# Properties predicted by machine learning

With an ML model of a learned potential, we obtain for amorphous As12Ge7Sb11Te70 a ρ of 5.7 g/cm³.

Calculations on Tl$_2$MoO$_6$ in P321 with ML-r2SCAN, quasi-harmonic to first order yield a mean linear thermal expansion coefficient at 300 K from r2SCAN of 9 ×10⁻⁶ K⁻¹.